Estimates from a network trained on simulations for possibly hypothetical materials

GeC (space group P6₃mc), substitutional gallium impurity at the germanium site | an ML model of the study of a defect (r2SCAN, against HSE06's band edges, with one trapped carrier's self-interaction removed) (remark: further charges may be stable) | defect's formation energy in mid-gap, under the growth that favours it: 0.55 eV
Ge4TeO3 (space group P-1), Te vacancy, in the growth that favours it most | ML-r2SCAN+rVV10 with HSE06 band edges (remark: further charges may be stable) | formation energy with Fermi level in mid gap: 1.54 eV